Slide 4: Ba3GeO5 at a glance
ML-estimated melting temperature T_m: 2100 K
Slide 4: CdSrGeTe4 (space group Ama2) at a glance
ML-estimated melting temperature T_m: 1200 K
Slide 4: Ba2Ga4BeTe9 at a glance
ML-estimated melting temperature T_m: 1100 K